CaSnO3/KTa0.5Nb0.5O3 on KNbO3(001) was studied in an ML model of a dielectric-dependent hybrid with spin–orbit coupling (remark: this method failed a lab check), where its ΔE_v (CaSnO3 relative to KTa0.5Nb0.5O3) equals -0.7 eV.